Surrogate-model predictions

At the surrogate r2SCAN+rVV10 level, a cubic HfB₁₂(110)/TaN(101̄0) (P6̄2m) junction shows an interfacial work of separation of 4.32 J/m^2.
At the surrogate r2SCAN+rVV10 level, a tetragonal AuI(001)/tetragonal KGa₃(112) junction shows an interfacial work of separation of 0.4 J/m^2.
According to surrogate r2SCAN+rVV10, an orthorhombic Pd₂B(010)/orthorhombic Ca₂Si(100) junction (remark: this method failed a lab check: work of separation) has an interfacial work of separation of 2.25 J/m^2.
According to surrogate r2SCAN+rVV10, a trigonal Ta₂C(0001)/monoclinic InTaO₄(110) junction (remark: this method failed a lab check: work of separation) has an interfacial work of separation of 2.72 J/m^2.
At the surrogate r2SCAN+rVV10 level, an orthorhombic Pd₂B(101)/fcc Al(111) junction shows an interfacial work of separation of 2.81 J/m^2.
At the surrogate r2SCAN+rVV10 level, an orthorhombic Sr₃Sn₂O₇(100)/orthorhombic Mg₂SiO₄(101) junction shows an interfacial work of separation of 1.84 J/m^2.
According to surrogate r2SCAN+rVV10, I-43d Cu15Si4(110) on Cmcm ZrTe5(021) has an interfacial work of separation of 1.36 J/m^2.
According to surrogate r2SCAN+rVV10, a cubic Co₂MnGa(110)/cubic SrSe(100) junction (remark: this method failed a lab check: work of separation) has an interfacial work of separation of 0.96 J/m^2.
According to surrogate r2SCAN+rVV10, a tetragonal Ba₂ZrO₄(001)/tetragonal MgSiAs₂(101) junction has an interfacial work of separation of 0.71 J/m^2.
According to surrogate r2SCAN+rVV10, a fcc Au(100)/tetragonal Ga₂Te₅(121) junction (remark: this method failed a lab check: work of separation) has an interfacial work of separation of 1.23 J/m^2.
According to surrogate r2SCAN+rVV10, an orthorhombic HfSi₂(010)/wolframite InNbO₄(110) junction (remark: this method failed a lab check: work of separation) has an interfacial work of separation of 2.4 J/m^2.
According to surrogate r2SCAN+rVV10, a marcasite-type NiSb₂(010)/orthorhombic ZrPtGe(101) junction has an interfacial work of separation of 2.44 J/m^2.